Within ML-r2SCAN, GeO₄Pt (I-4m2) is found to have an energy offset of the second conduction band from the first of 1.08 eV. Ag2PbSrCl6 (R3) was studied in ML-r²SCAN+rVV10, where its energy offset of the second conduction band from the first equals 0.58 eV. AsGa₂Se₂Y (Cmc2₁) was studied in ML-r2SCAN, where its energy offset of the second conduction band from the first equals 0.09 eV. AuCa₂Cu₂F₁₄Pd₂ (P-1) was studied in ML-r2SCAN, where its energy offset of the second conduction band from the first equals 0.44 eV. Br₁₈Fr₂Li₇Mg₃Tl (C2/m) was studied in ML-r²SCAN+rVV10, where its energy offset of the second conduction band from the first equals 3.09 eV. Ba4YCuW2O12 (P4/mmm) was studied in ML-r2SCAN, where its energy offset of the second conduction band from the first equals 0.22 eV. Cl₈InK₅ (Cmmm) was studied in ML-r²SCAN+rVV10, where its energy offset of the second conduction band from the first equals 1.40 eV. C₈H₅N₅ (P-1) was studied in ML-r²SCAN+rVV10, where its energy offset of the second conduction band from the first equals 0.05 eV. Within ML-r²SCAN+rVV10, K2TeBr6 (I4/m) is found to have an energy offset of the second conduction band from the first of 0.69 eV. Na3Be2PaS6 (C2/m) was studied in ML-r2SCAN, where its energy offset of the second conduction band from the first equals 0.08 eV. Cl₆HKPt (P1) was studied in ML-r²SCAN+rVV10, where its energy offset of the second conduction band from the first equals 0.45 eV. K₃O₈PtTl₃ (Cmmm) was studied in ML-r2SCAN, where its energy offset of the second conduction band from the first equals 1.39 eV. Within ML-r²SCAN+rVV10, C10H8Ba2N6S4 (C2/c) is found to have an energy offset of the second conduction band from the first of 0.01 eV. Within ML-r2SCAN, Al₇BCa₄O₂₄Pu₄ (Fm-3m) is found to have an energy offset of the second conduction band from the first of 0.02 eV. Within ML-r2SCAN, Ac₆F₁₄MgTe₃ (P-1) is found to have an energy offset of the second conduction band from the first of 0.31 eV. AlLiNa₂O₃ (Pnma) was studied in ML-r2SCAN, where its energy offset of the second conduction band from the first equals 1.56 eV. Within ML-r²SCAN+rVV10, Br₇GePtSm (C2/m) is found to have an energy offset of the second conduction band from the first of 0.80 eV. Within ML-r2SCAN, AgTlCaF4 (I4mm) is found to have an energy offset of the second conduction band from the first of 2.18 eV. NaMnO4 (P21/c) was studied in ML-r2SCAN, where its energy offset of the second conduction band from the first equals 0.00 eV. Within ML-r²SCAN+rVV10, Cd₂Cl₆Sr (P-31m) is found to have an energy offset of the second conduction band from the first of 1.14 eV. Within ML-r2SCAN, LaZrNbO6 (P-31c) is found to have an energy offset of the second conduction band from the first of 0.01 eV. As₃Ba₃OV (Pnma) was studied in ML-r²SCAN+rVV10, where its energy offset of the second conduction band from the first equals 0.01 eV. Within ML-r2SCAN, Ba₂F₇In (Pnma) is found to have an energy offset of the second conduction band from the first of 0.49 eV. Er8Al7BiO24 (P2) was studied in ML-r2SCAN, where its energy offset of the second conduction band from the first equals 0.10 eV.